Machine-learning estimates, not calculations

orthorhombic Ni2Si(001) on an orthorhombic Y4C5(010) substrate was studied in estimated r²SCAN+rVV10, where its work of separation equals 3.49 J/m².
Within estimated r²SCAN+rVV10, cubic Ir(100) on an orthorhombic BaPdS2(110) substrate (remark: this method failed a lab check: work of separation) is found to have a work of separation of 2.05 J/m².
Fd-3m LaMg2(111) on R-3 CaSnO3(01-12) was studied in estimated r²SCAN+rVV10 (remark: this method failed a lab check: work of separation), where its work of separation equals 2.51 J/m².
Within estimated r²SCAN+rVV10, hexagonal Hf2S(0001) on a rhombohedral RbErS2(0001) substrate (remark: this method failed a lab check: work of separation) is found to have a work of separation of 0.42 J/m².
cubic V3Ge(110) on an orthorhombic Cr3C2(100) substrate was studied in estimated r²SCAN+rVV10, where its work of separation equals 6.22 J/m².
Within estimated r²SCAN+rVV10, fluorite-type PtIn2(110) on a cubic V3Ge(110) substrate is found to have a work of separation of 3.3 J/m².
cubic YMg(100) on a M'-type GdTaO4(001) substrate was studied in estimated r²SCAN+rVV10 (remark: this method failed a lab check: work of separation), where its work of separation equals 2.68 J/m².
Cmcm TaB(111) on P-3m1 Ta2C(0001) was studied in estimated r²SCAN+rVV10, where its work of separation equals 5.85 J/m².
Im-3m W(110) on P-4m2 CdZnTe2(112) [zincblende (110)] was studied in estimated r²SCAN+rVV10 (remark: this method failed a lab check: work of separation), where its work of separation equals 1.97 J/m².
Within estimated r²SCAN+rVV10, cubic TiN(100) on an orthorhombic V2B3(111) substrate is found to have a work of separation of 2.54 J/m².
Pm-3m LaZn(110) on P-421c Pd4S(100) was studied in estimated r²SCAN+rVV10, where its work of separation equals 3.56 J/m².
a Pt(111)/IrO2(101) stack was studied in estimated r²SCAN+rVV10 (remark: this method has passed no lab check, and failed one on pairs that react), where its work of separation equals 2.15 J/m².
orthorhombic Cd2GeAs4(001) on a monoclinic YTaO4(010) substrate was studied in estimated r²SCAN+rVV10, where its work of separation equals 0.49 J/m².
hexagonal Co(0001) on a monoclinic NbSe3(001) substrate was studied in estimated r²SCAN+rVV10, where its work of separation equals 1.84 J/m².
Within estimated r²SCAN+rVV10, cubic TmAu(111) on an α-Ga(111) substrate is found to have a work of separation of 2.46 J/m².
Within estimated r²SCAN+rVV10, P2/c GdTaO4(11-1) on Fm-3m CaO(100) is found to have a work of separation of 1.1 J/m².
Within estimated r²SCAN+rVV10, orthorhombic Ag2GeS3(100) on a rhombohedral SrZrN2(10-14) substrate is found to have a work of separation of 0.87 J/m².
Fm-3m LiBr(100) on Fm-3m Mg2Sn(110) was studied in estimated r²SCAN+rVV10, where its work of separation equals 0.34 J/m².
Within estimated r²SCAN+rVV10, Fm-3m PtIn2(111) on Pm-3m KTaO3(110) (remark: this method failed a lab check: work of separation) is found to have a work of separation of 0.88 J/m².
I4/mmm TiGa3(101) on Cmcm CaAg(111) was studied in estimated r²SCAN+rVV10, where its work of separation equals 1.91 J/m².
I4/mmm Mn2Au(001) on Pm-3m VRh3(100) was studied in estimated r²SCAN+rVV10, where its work of separation equals 4.22 J/m².
Within estimated r²SCAN+rVV10, ferroelectric orthorhombic HfO2(100) on a trigonal MgI2(0001) substrate is found to have a work of separation of 0.26 J/m².
Within estimated r²SCAN+rVV10, Pd(001) on TiSi(110) (FeB structure) (remark: this method has passed no lab check, and failed one on pairs that react) is found to have a work of separation of 4.12 J/m².
Within estimated r²SCAN+rVV10, bct In(101) on a ζ-Fe2N-type W2C(010) substrate is found to have a work of separation of 2.69 J/m².